Predictions of a model fitted to DFT for possibly hypothetical materials (not simulated directly):

ML-r2SCAN+rVV10 with HSE06 band edges predicts that monolayer PdSe2 on CoSi2(111) (remark: this method failed a lab check) has a Schottky barrier Φn of 1.02 eV.
ML-r2SCAN gives the (100) surface of Ta2Cr2C3 (P4/mmm) a WF of 4.08 eV.
ML-r2SCAN predicts that FeZr₂Si₂(001) (C2/m) has a WF of 3.86 eV.
ML-r2SCAN+rVV10 gives ScS2Br2 (C2/m) a formation energy from the elements of -1.38 eV per atom.
ML-HSE06 with spin–orbit coupling predicts that InₓGa₁₋ₓAs (x = 0.375)/ZnSe₁₋ₓTeₓ (x = 0.125) (substrate: GaAs(001)) (remark: this method failed a lab check) has a VBO (In₀.₃₇₅Ga₀.₆₂₅As relative to ZnSe₀.₈₇₅Te₀.₁₂₅) of 0.78 eV.
ML-r2SCAN with HSE06's shift predicts that Al₂O₃-SrO-ZrO₂-P₂O₅ glass (30.2 mol% SrO, 25.9 mol% ZrO₂ and 8.6 mol% P₂O₅, balance Al₂O₃) (remark: a learned potential made the glass; this method failed a lab check) has an estimated optical band gap (Tauc) of 5.74 eV.
ML-r2SCAN gives RhPtZn₂O₆ (C2/m) a bulk modulus B of 188 GPa.
ML-r2SCAN with HSE06's shift predicts that Zn₀.₄₆Si₀.₃W₀.₁₈Zr₀.₀₆OxNy glass (N/(N+O) = 0.33) (remark: a learned potential made the glass; this method failed a lab check) has an estimated optical band gap (Tauc) of 3.52 eV.
ML-r2SCAN+rVV10 gives monolayer PtSe2 on Td-MoTe2 an unrelaxed work of separation W_sep of 0.28 J/m².
ML-r2SCAN predicts that In₄Co₂Mg₅(010) (Pbam) has a surface energy per unit area of 0.83 J/m².
ML-r2SCAN gives BiSc₆S₅ (C2/m) a formation energy from the elements of -1.85 eV per atom.
ML-r2SCAN on a learned potential's paths predicts that W migration by the vacancy mechanism in W2Ga (Pbcn) (path: the easiest) has a migration barrier of 2.48 eV.
ML-r2SCAN with HSE06 band edges predicts that ScNiSi/AlN (000-1) (remark: this method failed a lab check) has a Schottky barrier Φn of 2.08 eV.
ML-r2SCAN gives Al₂PtCa (Cmcm) a bulk modulus B of 73 GPa.
ML-r2SCAN gives Nb₂B₃Sb (Cmmm) a bulk modulus B of 110 GPa.
ML-r2SCAN+U+rVV10 gives WRbCl₆ (C2/c) a formation energy from the elements of -1.36 eV per atom.
ML-r2SCAN+D3 predicts that Ga₁₄Sb₂₆Se₆₀ glass (remark: a learned potential made the glass) has a ΔE_form of -0.33 eV per atom.
an ML model of a learned potential predicts that As₁₆Ge₁₀S₁₇Te₅₇ glass has a density of 4.91 g cm⁻³.
ML-r2SCAN+rVV10 with HSE06 band edges predicts that N vacancy in C6H4N4O3Ni (P21/c) (remark: further charges may be stable) has a (+/0) thermodynamic transition level above the valence band edge of 2.50 eV.
ML-r2SCAN gives amorphous Ta82Ni11W7 (remark: a learned potential made the glass) a density of 15.79 g cm⁻³.
ML-r2SCAN predicts that Rh8In (I4/mmm) has a shear modulus of elasticity of 113 GPa.
ML-r2SCAN+rVV10 predicts that Fm-3m Li2S(110) on Pa-3 PtP2(110) (remark: this method failed a lab check) has a work of separation (WoS) of 1.08 J/m².
ML-r2SCAN predicts that MnRh3Sb4 (P21/m) has a bulk modulus B of 116 GPa.
ML-r2SCAN predicts that Pt₃La deposited on HfO₂, interfacial oxygen 7 nm⁻² (remark: a learned potential made the glass; this method failed a lab check) has a metal gate effective work function of 5.08 eV.